RbH2PO4·H2O (P21/c) | ML-DFT (r2SCAN) | cohesive energy: 4.25 eV atom⁻¹